Surrogate-model predictions for possibly hypothetical materials (not first-principles results).

non-crystalline P₀.₆₄B₀.₂₆Sn₀.₁Ox / ML-r²SCAN+rVV10 (remark: a learned potential made the glass) / Young's modulus: 53 GPa
non-crystalline Al₀.₈₄Ti₀.₁₁La₀.₀₅Ox / ML-r²SCAN+rVV10 (remark: a learned potential made the glass) / Young's modulus: 149 GPa
Al8 In7 Sb1 Se32 Zn8 (C2/m) / ML-r²SCAN / electronic permittivity by r2SCAN: 6.84
Fm3̄m Be₂C(111)/P3₁21 BaZnO₂(011̄2) / ML-r²SCAN+rVV10 with HSE06 band edges / valence offset (film less substrate): 2.81 eV